crystal & space group & theory & birefringence at long wavelengths \\
\hline
Cd₂NiF₆ & P4₂/mnm & ML-r2SCAN+U shifted to the HSE06 gap & 0.030 \\
Hf₅H₆AgFN₄O₆ & P1̄ & ML-r2SCAN+rVV10 shifted to the HSE06 gap & 0.101 \\
BaBeV2O7 & P21/c & ML-r2SCAN shifted to the HSE06 gap & 0.069 \\
Cs₂RbVTe₃Se & Pmn2₁ & ML-r2SCAN+rVV10 shifted to the HSE06 gap & 0.092 \\
ordered RbTlSi₀.₅Ge₀.₅SeS₂ & C2/m & ML-r2SCAN+rVV10 shifted to the HSE06 gap & 0.137 \\
GdHBrCl & P3̄m1 & ML-r2SCAN+rVV10 shifted to the HSE06 gap & 0.076 \\
Na2AgYCl6 & C2/m & ML-r2SCAN+rVV10 shifted to the HSE06 gap & 0.0151 \\
C₂₄H₂₂Na₂O₁₂P₄ & P1̄ & ML-r2SCAN+rVV10 shifted to the HSE06 gap & 0.42 \\